Learned estimates of DFT results for possibly hypothetical materials (not simulated directly):

ML-r2SCAN with spin–orbit coupling run on Cu3TaTeSe2S in Cm finished: valence-band spin splitting = 2.1 meV
ML-r2SCAN with spin–orbit coupling run on monoclinic Hg2Br3F in C2/m, monoclinic finished: valence-band spin splitting = 0.0 meV
ML-r2SCAN with spin–orbit coupling run on BaCa2CrP4 in Pbca finished: valence-band spin splitting = 0.0 meV
ML-r2SCAN with spin–orbit coupling run on rhombohedral Rb3Na3CaBr8 in R-3m, rhombohedral finished: valence-band spin splitting = 0.0 meV
ML-r2SCAN with spin–orbit coupling run on trigonal Ra3MgNb2O9 in P-3m1, trigonal finished: valence-band spin splitting = 0.0 meV
ML-r2SCAN with spin–orbit coupling run on tetragonal ordered Mg0.5Cd0.5S in P4/mmm, tetragonal finished: valence-band spin splitting = 0.0 meV
ML-r2SCAN with spin–orbit coupling run on monoclinic NiW2S4(PS4)2 in P21/c, monoclinic finished: valence-band spin splitting = 0.0 meV
ML-r2SCAN with spin–orbit coupling run on monoclinic B15H15F3O in P21, monoclinic finished: valence-band spin splitting = 0.0 meV
ML-r2SCAN with spin–orbit coupling run on NdCoN3 in P-1 finished: valence-band spin splitting = 0.0 meV
ML-r2SCAN with spin–orbit coupling run on orthorhombic LiSrMg2F7 in Imma, orthorhombic finished: valence-band spin splitting = 0.0 meV
ML-r2SCAN with spin–orbit coupling run on Cs6K4Sc5Tl5Cl30 in P-62c finished: valence-band spin splitting = 0.0 meV
ML-r2SCAN with spin–orbit coupling run on triclinic C8Cl12N2O4 in P1, triclinic finished: valence-band spin splitting = 0.3 meV
ML-r2SCAN with spin–orbit coupling run on tetragonal FrGa3 in I-4m2, tetragonal finished: valence-band spin splitting = 37.8 meV
ML-r2SCAN with spin–orbit coupling run on monoclinic Lu2MgNiO6 in P21/c, monoclinic finished: valence-band spin splitting = 0.0 meV
ML-r2SCAN with spin–orbit coupling run on rhombohedral Tl2Ti(AuO3)2 in R-3m, rhombohedral finished: valence-band spin splitting = 0.0 meV
ML-r2SCAN with spin–orbit coupling run on monoclinic Fr3Li2Zn2Hg2F13 in P2, monoclinic finished: valence-band spin splitting = 1.4 meV
ML-r2SCAN with spin–orbit coupling run on tetragonal CaZnH4 in I41/amd, tetragonal finished: valence-band spin splitting = 0.0 meV
ML-r2SCAN with spin–orbit coupling run on orthorhombic SrSe3 in P21212, orthorhombic finished: valence-band spin splitting = 13.4 meV
ML-r2SCAN with spin–orbit coupling run on Ba(OCN)F in Pnma finished: valence-band spin splitting = 0.0 meV
ML-r2SCAN with spin–orbit coupling run on triclinic C16H10O6 in P-1, triclinic finished: valence-band spin splitting = 0.0 meV
ML-r2SCAN with spin–orbit coupling run on trigonal HoScTeO6 in P-31c, trigonal finished: valence-band spin splitting = 0.0 meV
ML-r2SCAN with spin–orbit coupling run on orthorhombic KTl3Ge4Se12 in Pnma, orthorhombic finished: valence-band spin splitting = 0.0 meV
ML-r2SCAN with spin–orbit coupling run on triclinic TeSeO in P1, triclinic finished: valence-band spin splitting = 55.1 meV
ML-r2SCAN with spin–orbit coupling run on monoclinic AuSbSO2F6 in P21/c, monoclinic finished: valence-band spin splitting = 0.0 meV